# Predictions of a model fitted to DFT for possibly hypothetical materials (not calculations)

ML-r²SCAN+rVV10 predicts that glassy Al0.9Te0.1O1.55 (remark: a learned potential made the glass) has a ΔE_form of -2.99 eV atom⁻¹.
ML-DFT (r2SCAN) predicts that Ba4SrCa2 (space group P4/mbm) has a plasma frequency ω_p of 1.43 eV.
ML-DFT (r2SCAN) predicts that a-SiO2/a-HfO2 (oxide layer: 75% Cs + 25% Ce) (remark: a learned potential made the glass; this method failed a lab check; the HfO2 is largely crystalline) has a V_th shift of -1.641 V.
ML-r²SCAN+rVV10 predicts that a two-layer NbTe2I2 slab (remark: this method failed a lab check) has a W_sep of 0.238 J/m2.